BaNb7O9(001) (P4/mmm) grown on Rb2Te(111) (Fm-3m) by ML-r2SCAN+rVV10 -> d_min (film–substrate) 2.87 angstrom
I-42m Cu2HgGeS4(103) on Fm-3m PbS(100) by ML-r2SCAN+rVV10 -> d_min (film–substrate) 2.24 angstrom
GeSe(100) (Pnma) grown on Sb2Se3(100) (Pnma) by ML-r2SCAN+rVV10 -> d_min (film–substrate) 3.27 angstrom
Nb(111) (Im-3m) grown on BaCu4S3(011) (Cmcm) by ML-r2SCAN+rVV10 -> d_min (film–substrate) 2.41 angstrom